Properties predicted by machine learning for possibly hypothetical materials (not first-principles results):

PbY2Co (P4/mmm) / ML-r2SCAN meta-GGA / B 66 GPa